Rough figures, taken from calculations and perturbed at random

compound	space group	case	theory	E_B (neutral) [eV]
monoclinic HfO2	P21/c	carbon in place of one oxygen atom next to lutetium replacing a hafnium atom	approximate HSE06	3.1